# Neural-network predictions for possibly hypothetical materials (not first-principles results)

(100) orthorhombic Si2OTeH4 surface [Cmcm, #63] | ML-r2SCAN+rVV10 | VBM depth below vacuum 5.82 eV